Estimates for ideal, clean interfaces

monoclinic TiO(201) grown on rhombohedral KYS2(10-14) / ML-predicted r2SCAN+rVV10 (remark: this method failed a lab check: work of separation) / work of interfacial separation 1.23 J m-2
rock-salt TbAs(100) grown on tetragonal TiAl3(001) / ML-predicted r2SCAN+rVV10 / work of interfacial separation 1.88 J m-2